These calculated values have been blurred a little, so none is exact

## zircon-type ZrSiO4 (space group I4_1/amd, No. 141), Mn_i migration, triply positive, unpaired electrons: 4
approximate r2SCAN results
migration barrier (along [0 0 1]): 1.03 eV